Read every value below as a machine-learned estimate of what the stated method would give, not as a calculation or measurement. Some random noise has been added.

Question: For substitutional S on the Si site at the interface of NbRh3 on Si(001) (remark: an idealized interface), what is the interface segregation energy (referenced to the dopant inside the semiconductor, negative if the best interface site attracts it) in ML-predicted r2SCAN? Answer: -2.63 eV.
Our ML-predicted r2SCAN estimate of the segregation energy per dopant atom for Ti3Ir (relaxed from COD 1537950) on Si(110) with a single As atom replacing Si at the interface (remark: an idealized interface) is -0.8 eV.
With the ML-predicted r2SCAN functional, the best-site segregation energy for N on a host lattice site at the YSe/SiGe(001) interface (remark: an idealized interface) works out to about -0.1 eV.
Note on an interface between CaGe2 and Si(111) containing the Li_i defect (remark: an idealized interface): segregation energy per dopant atom with ML-predicted r2SCAN is about -0.4 eV.
The ML-predicted r2SCAN prediction for the best-site segregation energy (interface minus semiconductor interior) of interstitial Pd at the interface that Si(110) forms with PdGa (remark: an idealized interface) is about -1.63 eV.
ML-predicted r2SCAN predicts the segregation energy (energy change on moving the dopant from inside the semiconductor to its most stable interface site) for interstitial Cr at the interface that Si(111) forms with MoAl5 (remark: an idealized interface) to be -2.5 eV.
The ML-predicted r2SCAN number for the energy of segregation (dopant at the optimal interface site minus dopant in the semiconductor) of the Nb3Ga/Si(111) heterointerface hosting one Mn atom in an interstitial position (remark: an idealized interface) is about -2.63 eV.
The interfacial dopant segregation energy for substitutional B at the junction of VNi3 and Si(110) (remark: an idealized interface), according to ML-predicted r2SCAN, is about -0.6 eV.
What does ML-predicted r2SCAN give for the energy of segregation (dopant at the optimal interface site minus dopant in the semiconductor) of an extra Co atom between lattice sites in the interfacial region of amorphous Zr0.7La0.3O1.85/Si(001) (remark: an idealized interface; a learned potential made the glass)? about -0.6 eV.
Note on the Sr5Ge3/Ge(110) interface with a substitutional Be atom (remark: an idealized interface): segregation energy (negative when the best interface site is more stable than a site inside the semiconductor) with ML-predicted r2SCAN is about -0.9 eV.
